Approximate values from a learned model

We ran ML-r2SCAN shifted to the HSE06 gap on GaCa7Se7F45 [P-1] and found that its η_max of an ideal 0.5 μm thick solar cell (direct transitions only) is 0 %. We ran ML-r2SCAN+U shifted to the HSE06 gap on Sn3Cr4VF20 [I4_1md] and found that its η_max of an ideal 0.5 μm thick solar cell (direct transitions only) is 6 %. When Mg2OS [Pmmn] is calculated with ML-r2SCAN shifted to the HSE06 gap, the η_max of an ideal 0.5 μm thick solar cell (direct transitions only) is 0 %. When KNa2AgCl4 [Cmcm] is calculated with ML-r2SCAN+rVV10 shifted to the HSE06 gap, the η_max of an ideal 0.5 μm thick solar cell (direct transitions only) is 0 %. When Ag3V11MnK9Cl39 [Pmna] is calculated with ML-r2SCAN+U+rVV10 shifted to the HSE06 gap, the η_max of an ideal 0.5 μm thick solar cell (direct transitions only) is 2 %. When Zn2SO6H2 [P2_1/c] is calculated with ML-r2SCAN shifted to the HSE06 gap, the η_max of an ideal 0.5 μm thick solar cell (direct transitions only) is 0 %. We ran ML-r2SCAN+rVV10 shifted to the HSE06 gap on TlCsAs [C2/m] and found that its η_max of an ideal 0.5 μm thick solar cell (direct transitions only) is 10 %. When Ag2N11H3 [P2_1/c] is calculated with ML-r2SCAN shifted to the HSE06 gap, the η_max of an ideal 0.5 μm thick solar cell (direct transitions only) is 0 %. We ran ML-r2SCAN+rVV10 shifted to the HSE06 gap on ordered NaSn0.5Ge0.5N [P3m1] and found that its η_max of an ideal 0.5 μm thick solar cell (direct transitions only) is 10 %. We ran ML-r2SCAN shifted to the HSE06 gap on CsAlSe2O8 [P-3m1] and found that its η_max of an ideal 0.5 μm thick solar cell (direct transitions only) is 0 %. When CoRaO3 [P6_3/mmc] is calculated with ML-r2SCAN+U shifted to the HSE06 gap, the η_max of an ideal 0.5 μm thick solar cell (direct transitions only) is 4 %. We ran ML-r2SCAN+U shifted to the HSE06 gap on Sr2ZnMgO6 [R-3] and found that its η_max of an ideal 0.5 μm thick solar cell (direct transitions only) is 1 %. When BaHgFe6O11 [R-3m] is calculated with ML-r2SCAN+U shifted to the HSE06 gap, the η_max of an ideal 0.5 μm thick solar cell (direct transitions only) is 3 %. When PtTaY3O9 [C2/m] is calculated with ML-r2SCAN shifted to the HSE06 gap, the η_max of an ideal 0.5 μm thick solar cell (direct transitions only) is 0 %. When ThCs2I5Cl [I4mm] is calculated with ML-r2SCAN+rVV10 shifted to the HSE06 gap, the η_max of an ideal 0.5 μm thick solar cell (direct transitions only) is 0 %. When Ag6W3O20Ge4 [Cc] is calculated with ML-r2SCAN shifted to the HSE06 gap, the η_max of an ideal 0.5 μm thick solar cell (direct transitions only) is 1 %. We ran ML-r2SCAN+U shifted to the HSE06 gap on NiCd2CaF8 [I-4] and found that its η_max of an ideal 0.5 μm thick solar cell (direct transitions only) is 0 %. We ran ML-r2SCAN+rVV10 shifted to the HSE06 gap on ordered Cs0.6Rb0.4BeBr1.8Cl1.2 [C2/c] and found that its η_max of an ideal 0.5 μm thick solar cell (direct transitions only) is 0 %. When WMgYNaI6 [P-1] is calculated with ML-r2SCAN shifted to the HSE06 gap, the η_max of an ideal 0.5 μm thick solar cell (direct transitions only) is 6 %. When K2VO2(PO4) [P21/c] is calculated with ML-r2SCAN shifted to the HSE06 gap, the η_max of an ideal 0.5 μm thick solar cell (direct transitions only) is 0 %. When NiSb2Se4 [C2/m] is calculated with ML-r2SCAN+rVV10 shifted to the HSE06 gap, the η_max of an ideal 0.5 μm thick solar cell (direct transitions only) is 26 %. We ran ML-r2SCAN+rVV10 shifted to the HSE06 gap on Li2LaScTe4 [P2/m] and found that its η_max of an ideal 0.5 μm thick solar cell (direct transitions only) is 16 %. When potassium magnesium phosphate [Pnma] is calculated with ML-r2SCAN shifted to the HSE06 gap, the η_max of an ideal 0.5 μm thick solar cell (direct transitions only) is 0 %. When Rb4Cd3Cl10 [P321] is calculated with ML-r2SCAN+rVV10 shifted to the HSE06 gap, the η_max of an ideal 0.5 μm thick solar cell (direct transitions only) is 0 %.